README: all listed values are machine-learned estimates of what the stated method would give and should not be cited as calculations or measurements. Some random noise has been added.

Here the segregation energy (negative when the best interface site is more stable than a site inside the semiconductor) for substitutional B on the Si site at the junction of RuO2 and Si(001) (remark: an idealized interface) is given by ML-estimated r2SCAN as -0.57 eV.
For As on the Si sublattice at the interface between IrGa and Si(111) (remark: an idealized interface), ML-estimated r2SCAN gives the best-site segregation energy as -0.9 eV.
The segregation energy obtained with ML-estimated r2SCAN for the Al_i defect at the junction of TiGa3 and Si(001) (remark: an idealized interface) is -2.0 eV.
The segregation energy (minimum dopant energy over interface sites minus its energy within the semiconductor) that ML-estimated r2SCAN assigns to the Hf5Si3 (Mn5Si3 type)/Ge(001) heterointerface hosting a substitutional Zn atom (remark: an idealized interface) is -1.03 eV.
The predicted interface segregation energy (lowest-energy interface site minus semiconductor bulk site) for the N-on-Si substitution in the interfacial region of a-Y0.8Sr0.2O1.4/Si(001) (remark: an idealized interface; a learned potential made the glass), using ML-estimated r2SCAN, is -1.49 eV.
We report the ML-estimated r2SCAN segregation energy for an interstitial Ag atom at the junction of a-Ti0.8B0.2O1.63N0.18 and SiGe(001) (remark: an idealized interface; a learned potential made the glass) as about -1.87 eV.
We report the ML-estimated r2SCAN segregation energy per dopant atom for one Na atom in an interstitial position in the interfacial region of Hf5Si3/Ge(001) (remark: an idealized interface) as about -1.2 eV.
What does ML-estimated r2SCAN give for the segregation energy (minimum dopant energy over interface sites minus its energy within the semiconductor) of interstitial Cu at the interface of SiGe(001) with an overlayer of CoSi (remark: an idealized interface)? -1.84 eV.
The ML-estimated r2SCAN energy of segregation (dopant at the optimal interface site minus dopant in the semiconductor) for the Bi_Si substitutional defect where ScGa2 (relaxed from COD 1523235) meets Si(001) (remark: an idealized interface) is -0.70 eV.
With exchange and correlation described by ML-estimated r2SCAN, the interface segregation energy for an extra Co atom between lattice sites at the interface that Si(111) forms with Mo3P (remark: an idealized interface) is about -1.7 eV.
Within the ML-estimated r2SCAN approximation, the energy of segregation (dopant at the optimal interface site minus dopant in the semiconductor) for substitutional Te at the interface that SiGe(001) forms with VGe2 (remark: an idealized interface) takes the value -2.5 eV.
[ML-estimated r2SCAN] The dopant segregation energy (positive if the dopant prefers the semiconductor interior to every interface site) for the Co/Si(001) heterointerface hosting a single Ta interstitial (remark: an idealized interface) is -2.6 eV.
For the segregation energy (energy change on moving the dopant from inside the semiconductor to its most stable interface site) for substitutional Sb on the Si site located at the Si(110)/In boundary (remark: an idealized interface), the ML-estimated r2SCAN value is -1.07 eV.
With ML-estimated r2SCAN, the segregation energy (best interface site versus semiconductor bulk, negative values favour pile-up) for the Ta/Ge(001) heterointerface hosting interstitial Ag (remark: an idealized interface) is -2.1 eV.
The table lists the ML-estimated r2SCAN minimum segregation energy (interface minus semiconductor interior, at the most favourable site) for Hf at an interstitial site located at the SiGe(110)/Zr5Ge3 boundary (remark: an idealized interface) as about -2.7 eV.
